Approximate values from a learned model.

We ran ML-r²SCAN on RhZn3 (Pm-3m) and found that its plasma frequency is 6.81 eV.

When NiPd2 (I4/mmm) is calculated with ML-r²SCAN, the plasma frequency is 6.51 eV.

When La2PtP3 (Fmmm) is calculated with ML-r²SCAN, the plasma frequency is 2.66 eV.

When Ca8Tm3In3Ir4 (C2/m) is calculated with ML-r²SCAN, the plasma frequency is 2.25 eV.

When Ta3Mo13 (Amm2) is calculated with ML-r²SCAN, the plasma frequency is 6.99 eV.

We ran ML-r²SCAN on YCu4Au (Pc) and found that its plasma frequency is 3.93 eV.

When Hf3Fe4P4 (Immm) is calculated with ML-r²SCAN, the plasma frequency is 2.38 eV.

When La2GeAl3 (R-3m) is calculated with ML-r²SCAN, the plasma frequency is 3.89 eV.

We ran ML-r²SCAN on CaMnAl4 (Pmma) and found that its plasma frequency is 2.95 eV.

When GdCo2Ni2B (Cmm2) is calculated with ML-r²SCAN, the plasma frequency is 2.57 eV.

We ran ML-r2SCAN+rVV10 on Nb7Se12 (C2/m) and found that its plasma frequency is 1.58 eV.

When Sc3PdAl3 (C2/m) is calculated with ML-r²SCAN, the plasma frequency is 2.71 eV.

When PdW5Pt6 (Immm) is calculated with ML-r²SCAN, the plasma frequency is 3.97 eV.

We ran ML-r2SCAN+rVV10 on SrZrSe3 (P63/mmc) and found that its plasma frequency is 0.62 eV.

We ran ML-r²SCAN on Sc4Zn2SnGe (P4/mmm) and found that its plasma frequency is 2.85 eV.

When LaCuPdHg2 (P4/nmm) is calculated with ML-r²SCAN, the plasma frequency is 4.48 eV.